Task: estimate the ML-DFT (r2SCAN) result for the (1 1 0) facet of cubic titanium diselenide (TiSe2) (Fd-3m).
Answer: specific surface energy 0.43 J/m2

Q: What does an ML model of a dielectric-dependent hybrid with spin–orbit coupling give for potassium niobate/yttrium indium oxide grown on CaSnO3(001) (remark: this method failed a lab check)?
A: The electron barrier from the first layer into the second layer is 2.06 eV.

Q: What does ML-r2SCAN+rVV10 give for ruthenium aluminide (110)/potassium magnesium fluoride (110) (cubic perovskite structure) (remark: this method failed a lab check)?
A: The work of separation is 0.59 J/m2.

Task: estimate the ML-hybrid DFT (HSE06) result for the (0 1 0) facet of monoclinic CrTi2AsO8 (P21/c) (from the bulk band edges).
Answer: VBM depth below vacuum 7.87 eV

Task: estimate the ML-r2SCAN+rVV10 result for a zinc(10-10) contact to single-layer bismuth selenide.
Answer: unrelaxed W_sep 0.42 J/m2

Q: What does ML-DFT (r2SCAN) give for hexagonal Pt3Co7 (P63mc)?
A: The predicted energy gap is 0.00 eV.

Q: What does ML-DFT (r2SCAN) give for monoclinic TiNi2ZnLi2O6 (C2/m)?
A: The conduction-band effective mass is 2.01 m₀.

Task: estimate the ML-r2SCAN+rVV10 with HSE06 band edges result for a rhodium(100) contact to single-layer germanium monosulfide (remark: this method failed a lab check).
Answer: Schottky barrier Φ_n 0.76 eV

Task: estimate the ML-r2SCAN+rVV10 result for monoclinic NpBa2As16S23 (P2).
Answer: formation enthalpy -0.47 eV/atom

Q: What does ML-DFT (r2SCAN) give for the (22-43) surface of FeAsO4 (P6422)?
A: The specific surface energy is 0.70 J/m2.

Task: estimate the ML model of the study of adsorption in HSE06+D4 (starting from r2SCAN's structures) result for the (0 0 1) facet of tetragonal Au4Fe7Te (P4/mmm).
Answer: ΔE_ads of H (HSE06-D4) 0.22 eV

Q: What does ML-r2SCAN+rVV10 give for tetragonal Si3Ge(110) [diamond structure (100)] with a tetragonal Hf5Te4(100) overlayer (remark: this method failed a lab check)?
A: The work of separation is 1.14 J/m2.